These calculated values have been blurred a little, so none is exact

Calculations on the Mn interstitial in the +2 charge state in bulk 2H-WSe2 (unpaired electrons: 5) with approximate r2SCAN yield a long-range migration barrier (within the (0 0 1) plane) of 1.15 eV. Calculations on vacancy-mediated germanium diffusion in BAs (F-43m) (zinc-blende, on B's site, paired with a vacancy of B, charge -2) with approximate r2SCAN yield a migration energy (in all three dimensions) of 3.99 eV. Calculations on diffusing P interstitials in charge state +1 in zinc-blende CdTe with approximate r2SCAN (remark: At the highest saddle the closed shell isn't the lowest electronic state) yield a kinetic barrier to long-range diffusion (in all three dimensions) of 1.17 eV. Calculations on C interstitial in NiSi (orthorhombic) with approximate r2SCAN yield a hopping barrier for long-range diffusion (along [1 0 0]) of 1.19 eV. Calculations on the +5 state of Ta interstitial in orthorhombic YF3 with approximate r2SCAN (remark: The lowest form's or the saddle's largest moves, in the smaller cell and then in HSE06, add up to over 0.8 Å, so HSE06's value is less sure) yield a migration energy (along [0 1 0]) of 1.67 eV. Calculations on Pd(i)^0 in zinc-blende GaSb with approximate r2SCAN yield an energy barrier for diffusion (excluding formation) (in all three dimensions) of 0.06 eV. With approximate r2SCAN, we obtain for F_int, q = +1 in TiO2 (P42/mnm) (rutile) (remark: At the highest saddle the closed shell isn't the lowest electronic state) a migration energy (along [1 -1 0]) of 2.15 eV. With approximate r2SCAN, we obtain for the 0 state of the N_C–V_C complex in C (diamond-cubic, unpaired electrons: 1) a hopping barrier for long-range diffusion (in all three dimensions) of 5.73 eV. With approximate r2SCAN, we obtain for mobile interstitial Li with charge +1 in θ-Al2O3 a long-range migration barrier (along [0 1 0]) of 0.46 eV. Calculations on migration of interstitial zinc in AlAs (F-43m) (zinc-blende, charge 0) with approximate HSE06 yield an activation energy for migration (in all three dimensions) of 1.19 eV. With approximate HSE06, we obtain for the 0 state of Fe(i) in Si2N2O (Cmc21) (orthorhombic, unpaired electrons: 2) a migration barrier (along [0 0 1]) of 0.28 eV. With approximate r2SCAN, we obtain for the +3 state of mobile interstitial Mn in InGaZnO4 (ordered crystalline, unpaired electrons: 4) (remark: In r2SCAN a form with the displaced host atom further from the guest, or the host further rearranged, lies up to 0.1 eV below the lowest compact form) a hopping barrier for long-range diffusion (along [0 1 0]) of 1.18 eV.